Within ML-r2SCAN+U, a neutral niobium vacancy (V$_{\mathrm{Nb}}$) in NbIn$_3$O$_8$ (Cm) (Nb-rich) is found to have a ΔE$_f$ of 14.17 eV.
amorphous Ti91Y9 oxide was studied in ML-r2SCAN+rVV10 (remark: a learned potential made the glass), where its ΔE$_{form}$ equals -3.36 eV atom⁻¹.
Within ML-r2SCAN, Y2Zr3N6 (C2/m) is found to have a lattice contribution to the thermal conductivity at room temperature (directional average, single isotope per element, r2SCAN + BTE) of 6.1 W/mK.
amorphous Tm0.9Ca0.1O1.45 on GaN was studied in ML-r2SCAN with hybrid band edges (remark: a learned potential made the glass; this method failed a lab check; 4f levels left out), where its conduction band offset (Tm$_{0.9}$Ca$_{0.1}$O$_{1.45}$ relative to GaN) equals 1.39 eV.
the In$_{0.0625}$Ga$_{0.9375}$As/In$_{0.5}$Al$_{0.125}$Ga$_{0.375}$As$_{0.6875}$P$_{0.3125}$ heterojunction, coherently strained to (001)-oriented GaP was studied in ML-HSE06 + spin-orbit coupling (remark: this method failed a lab check), where its electron barrier from In$_{0.0625}$Ga$_{0.9375}$As into In$_{0.5}$Al$_{0.125}$Ga$_{0.375}$As$_{0.6875}$P$_{0.3125}$ equals -0.19 eV.
Within ML-r2SCAN, the (10-1) surface plane of Cu$_2$MoS$_5$ (C2/m) is found to have a VBM depth below vacuum of 5.59 eV.
Hg0.5625Zn0.4375Te/InAs0.8125P0.1875 on GaSb(001) was studied in ML-HSE06 + spin-orbit coupling (remark: this method failed a lab check), where its electron barrier from Hg$_{0.5625}$Zn$_{0.4375}$Te into InAs$_{0.8125}$P$_{0.1875}$ equals -0.51 eV.
Within ML-r2SCAN, the (100) surface plane of Cs$_3$AsS$_3$ (P2$_1$3) is found to have a VBM depth below vacuum of 3.61 eV.
Within ML-r2SCAN+rVV10, the (001) surface plane of CrTeI (Pnma) is found to have a surface energy γ of 0.17 J m-2.
Within ML-r2SCAN, La$_2$ZnO$_3$ (Fmmm) is found to have a shear elastic modulus of 54 GPa.
Within ML-r2SCAN, Ba$_4$Ge (Pm-3m) is found to have an E$_{form}$ of -0.28 eV atom⁻¹.
The (011) surface of Ni5Pt (Amm2) was studied in ML-r2SCAN, where its vacuum work function equals 4.68 eV.
Sb2MnS4 (C2/m) was studied in ML-r2SCAN (remark: without LO-TO splitting), where its maximum zone-center phonon frequency (no LO-TO splitting) equals 324 1/cm.
The (101) surface plane of In$_2$SbS (Pmmn) was studied in ML-r2SCAN, where its vacuum work function equals 4.36 eV.
A nitrogen atom occupying a tellurium lattice site (N$_{\mathrm{Te}}$) in InSiTe$_3$ (C2/m) (at the allowed chemical potentials that minimize its formation energy) was studied in ML-r2SCAN+rVV10 with HSE06 band edges (remark: further charges may be stable), where its formation energy ΔE$_f$ with the Fermi level at the center of the bandgap equals 3.26 eV.
Within ML-r2SCAN, a crystalline ZrC/amorphous HfSiO$_4$ stack (remark: a learned potential made the glass) is found to have an unrelaxed work of separation of 1.32 J m-2.